Estimated by a model fitted to DFT

zinc-blende ZnSe, interstitially diffusing La with charge +3 | surrogate HSE06 | migration enthalpy: 1.29 eV